# A fitted model's guesses for known or invented materials (not first-principles results)

Formula	Space group	Method	Total magnetic moment per atom [μ_B/atom]
Cs₃ZrSeBrF₄	I4mm, #107	ML-SCAN	0.00
Ba₃Y₄HfO₇	Cm, #8	ML-r²SCAN	0.00